These calculated values have been blurred a little, so none is exact

We ran approximate HSE06 on O in place of one N atom in wurtzite AlN and found that its position of the +1/-1 level above the VBM is 5.18 eV.

We ran approximate HSE06 on the nearest-neighbour pair of a single Hf atom replacing Zr and Sc occupying one Zr site in monoclinic ZrO2 and found that its position of the +2/0 level above the VBM is -0.15 eV.

We ran approximate r2SCAN on interstitial Ru diffusion in HfO2 (Pca21) (polar orthorhombic, charge +2) and found that its kinetic barrier to long-range diffusion (along [0 0 1]) is 3.63 eV.

When mobile interstitial Ta carrying total charge +5 in InGaZnO4 (P2/m) (ordered crystalline) is calculated with approximate HSE06 (remark: The r2SCAN search in the smaller supercell gave a path whose top lies 0.4 eV above this path's highest saddle in that same cell; In r2SCAN a form with the displaced host atom further from the guest, or the host further rearranged, lies up to 1.2 eV below the lowest compact form), the migration barrier (along [0 1 0]) is 1.58 eV.

When Sc vacancy in cubic Sc2O3 is calculated with approximate HSE06 (remark: the host may rearrange around v_Sc(+1)), the transition level for +1/0 relative to the VBM is 1.22 eV.

When La migration by the interstitial mechanism in ZrSiO4 (I41/amd) (zircon-type, charge +3) is calculated with approximate r2SCAN (remark: In r2SCAN a form with the displaced host atom further from the guest, or the host further rearranged, lies up to 0.2 eV below the lowest compact form), the migration barrier (along [0 0 1]) is 2.34 eV.

When the Ge_Al-Hf_Al pair in α-Al2O3 is calculated with approximate HSE06, the binding energy of the -2 complex is 1.84 eV.

We ran approximate HSE06 on C occupying one N site adjacent to one Be atom in place of a host B atom in cubic BN and found that its neutral complex dissociation energy is 1.59 eV.

We ran approximate HSE06 on a nearest-neighbor pair of zirconium at an indium site and aluminum substituting for indium in bixbyite In2O3 and found that its binding energy (positive if they attract) (Al_In(0) + Zr_In(+1) → Al_In–Zr_In(+1)) is 0.46 eV.

When the Cd_In substitutional defect adjacent to substitutional Cd on the In site in cubic InP (F-43m) is calculated with approximate HSE06 (remark: the host may rearrange around Cd_In–Cd_In(0)), the binding energy (positive if they attract) (between neutral defects) is -0.38 eV.

We ran approximate HSE06 on substitutional Y on the Hf sublattice beside C on the O site in Hf0.5Zr0.5O2 in hafnia's polar orthorhombic form, with Hf and Zr in alternate (001) planes and found that its binding energy for C_O(0) + Y_Hf(-1) → C_O–Y_Hf(-1) is -0.08 eV.

We ran approximate HSE06 on a nearest-neighbor pair of a F_i interstitial and substitutional manganese on the gallium sublattice in alpha-GaN (remark: Mn_Ga–F_i can rearrange into a lower defect; F_i can rearrange into a lower defect) and found that its energy released by the reaction Mn_Ga(-1) + F_i(-1) → Mn_Ga–F_i(-2) is 0 eV.

When Si on C's site next to interstitial O in 4H-SiC (P63mc) is calculated with approximate HSE06, the binding energy (positive if they attract) (Si_C(0) + O_i(-2) → Si_C–O_i(-2)) is 0.04 eV.

When Al on Si's site in low quartz (SiO2) is calculated with approximate HSE06, the transition level above valence band (+1/0) is 0.34 eV.

When N on O's site next to interstitial H in rutile GeO2 (P42/mnm) is calculated with approximate HSE06 (remark: N_O–H_i(+6) can rearrange into a lower defect; N_O–H_i(+6) may not be converged; N_O–H_i(+4) may not be converged; the host may rearrange around N_O–H_i(+6)), the transition level below conduction band (+6/+4) is 3.98 eV.

When the Al_La substitutional defect directly beside Hf at a site normally held by La in hexagonal La2O3 is calculated with approximate HSE06 (remark: the host may rearrange around Al_La–Hf_La(+2)), the binding energy (positive if they attract) (Al_La(+1) + Hf_La(+1) → Al_La–Hf_La(+2)) is -0.05 eV.

We ran approximate HSE06 on the Al_Ti-Mg_Ti complex in tetragonal SrTiO3 (I4/mcm) (remark: sensitive to the host's soft mode; the perfect host can distort, which the reference lacks; the host may rearrange around Al_Ti–Mg_Ti(0); the host may rearrange around Mg_Ti(0)) and found that its defect-pair binding energy for Al_Ti(0) + Mg_Ti(0) → Al_Ti–Mg_Ti(0) is -0.04 eV.

We ran approximate HSE06 on N at a site normally held by O as a nearest neighbour of one Be atom in place of a host Ga atom in beta-Ga2O3 (C2/m) (remark: Be_Ga–N_O(+2) has rearranged away from the named sites; the host may rearrange around Be_Ga–N_O(+2)) and found that its binding energy associated with Be_Ga(0) + N_O(+2) → Be_Ga–N_O(+2) is 1.5 eV.

We ran approximate r2SCAN on Ge interstitial carrying total charge +2 in C (Fd-3m) (diamond-cubic) and found that its migration barrier (in all three dimensions) is 5.05 eV.

We ran approximate HSE06 on the nearest-neighbour configuration of substitutional Mg on the Cu site and the V_O defect in cuprite (Cu2O) (remark: Mg_Cu–v_O(+1) has rearranged away from the named sites) and found that its binding energy evaluated at the valence band's top is 0.4 eV.

When the nearest-neighbour configuration of Te occupying one Si site and Se occupying one Si site in silicon is calculated with approximate HSE06, the transition level below conduction band (+1/0) is -0.26 eV.

We ran approximate HSE06 on the Li_Zn-N_O complex in wurtzite ZnO (P63mc) (remark: the host may rearrange around Li_Zn–N_O(+2)) and found that its thermodynamic +2/-1 level above the valence band is 0.89 eV.